ScSbO2(ClO3)2 (space group Cmce) by ML-HSE => ε∞ 3.11
AuGa2Al (space group I4/mmm) by ML-r²SCAN => estimated band gap Eg 0.00 eV
Ba₂ZnSnO₅ (space group Cmc2₁) by ML-HSE => estimated band gap Eg 3.24 eV
In₀.₅Ga₀.₅P/In₀.₆₈₇₅Al₀.₃₁₂₅As₀.₀₆₂₅P₀.₉₃₇₅ heterostructure, strained to GaAs (001) by ML-HSE06 + SOC (remark: this method failed a lab check) => valence band offset of In₀.₅Ga₀.₅P with respect to In₀.₆₈₇₅Al₀.₃₁₂₅As₀.₀₆₂₅P₀.₉₃₇₅ 0.03 eV
RuAl(110) deposited on Al-terminated Nb₂AlC(0001) (211 MAX type) by ML-r²SCAN+rVV10 (remark: this method failed a lab check) => work of separation 4.16 J m⁻²
TlCuHfS3 (space group Pnma) by ML-r²SCAN => formation energy per atom -1.15 eV per atom
InGaSb₂ channel with an a-Sm₂O₃ dielectric by ML-r²SCAN with hybrid band edges (remark: a learned potential made the glass; this method failed a lab check; 4f levels left out) => conduction band offset of Sm₂O₃ with respect to InGaSb₂ 2.46 eV
SnMn2Te4 (space group P-42m) by ML-r²SCAN+rVV10 => intraband plasma frequency 0.49 eV
Pa₃S₂ (space group I4/mmm) by ML-r²SCAN => shear modulus of elasticity 55 GPa
BiAl0.5Sc0.5O3/Ba0.5Pb0.5TiO3 on NaNbO3(001) by an ML model of a dielectric-dependent hybrid + SOC (remark: this method failed a lab check) => conduction band offset of Ba₀.₅Pb₀.₅TiO₃ with respect to BiAl₀.₅Sc₀.₅O₃ -0.69 eV
FeGeBr₄ (space group Pmn2₁) by ML-r²SCAN+U => hole effective mass 3.4 mₑ
CsHg₂O₂ (space group P1̄) by ML-r²SCAN => estimated band gap Eg 1.81 eV